Task: estimate the ML-r2SCAN+rVV10 result for TeAs12S9 (P21/c).
Answer: electron effective mass 1.46 electron masses

Task: estimate the ML-r2SCAN+rVV10 result for melt-quenched amorphous Sb33As4Se63 (remark: a learned potential made the glass).
Answer: density 5.12 g/cm³

Task: estimate the ML-r2SCAN+rVV10 result for amorphous Ge58Sb14As10Te18 (remark: a learned potential made the glass).
Answer: density 5.49 g/cm³

Task: estimate the ML-r2SCAN+rVV10 with HSE06 band edges result for Mo (110) on YF3 (001) (β-YF3 structure).
Answer: electron barrier 3.73 eV

Q: What does ML-HSE give for F on Se's site in Mg3SeS2 (Immm) (remark: further charges may be stable)?
A: The transition level above valence band (0/-1) is 3.21 eV.

Task: estimate the ML-r2SCAN+U result for the copper molybdenum fluoride CuMoF5 (No. 15).
Answer: formation energy -2.31 eV per atom

Q: What does ML-optB86b-vdW give for the lead thulium sulfide PbTm2S4 (No. 62)?
A: The formation energy is -1.78 eV per atom.

Q: What does ML-r2SCAN with hybrid band edges give for amorphous AlScO3/1L-WSe2 (remark: a learned potential made the glass; this method failed a lab check)?
A: The electron barrier is 1.85 eV.

Task: estimate the ML-r2SCAN+rVV10 result for Mg (0001) on ZnTiO3 (0001) (ilmenite structure) (remark: this method failed a lab check).
Answer: work of separation 1.47 J/m²

Task: estimate the ML-HSE result for Hf3CdGa2Sn3O16 (P-1).
Answer: predicted band gap 4.06 eV

Q: What does ML-r²SCAN give for WCuPt3 intermetallic (No. 15)?
A: The formation energy is -0.23 eV per atom.

Task: estimate the ML-r2SCAN+U result for the zinc iron gallium oxide ZnFe4GaO8 (No. 160).
Answer: bulk modulus 191 GPa

Q: What does an ML model of a dielectric-dependent hybrid + SOC give for the β-Al0.75In0.25GaO3/β-AlGaO3 heterojunction, strained to β-Al0.5In0.25Ga1.25O3 (010) (remark: this method failed a lab check)?
A: The hole barrier from the first layer into the second is 0.02 eV.

Task: estimate the ML-r²SCAN result for calcium thorium phosphate (No. 4).
Answer: hole mass 5.7 m_e

Task: estimate the ML-r2SCAN+rVV10 with HSE06 band edges result for Fm-3m SrTe(100) on F-43m GaN(100).
Answer: valence offset (film less substrate) 0.98 eV

Task: estimate the ML-r²SCAN result for the (010) surface of ZGP (No. 24).
Answer: ionization energy 5.52 eV

Task: estimate the ML-r²SCAN result for Nb2MoRh9 intermetallic (No. 12).
Answer: formation energy -0.42 eV per atom

Q: What does ML-r²SCAN give for the scandium titanium sulfide ScTi4S3 (No. 194)?
A: The plasma frequency is 2.52 eV.

Q: What does ML-r²SCAN give for the gadolinium zinc oxide Gd2Zn2O5 (No. 10) (remark: without LO-TO splitting)?
A: The highest zone-center phonon is 641 cm⁻¹.

Q: What does ML-r2SCAN+rVV10 give for C4H14MgN2O10P2 (No. 4)?
A: The predicted band gap is 5.43 eV.

Task: estimate the ML-r²SCAN result for Mg6Al2Te9Au (No. 8).
Answer: formation energy -0.78 eV per atom

Task: estimate the ML-r²SCAN result for amorphous Al69P19La12 oxide (remark: a learned potential made the glass).
Answer: static dielectric constant 9.0

Task: estimate the ML-r²SCAN result for Zn4Te2Al (No. 166).
Answer: formation energy -0.07 eV per atom

Task: estimate the ML-r2SCAN+U result for BaRhF5 (P212121) (at 300 K).
Answer: isotopically pure lattice thermal conductivity 1.27 W/(m K)